Estimated by a model fitted to DFT

1. BaAg$_{2}$ (011) on top of WC (11-20): ML-r²SCAN+rVV10 work of separation W$_{sep}$ 1.82 J/m2
2. Ni (111) in contact with andalusite-type Al$_{2}$SiO$_{5}$ (101): ML-r²SCAN+rVV10 (remark: this method failed a lab check: a work of adhesion's change between two substrates) work of separation W$_{sep}$ 0.97 J/m2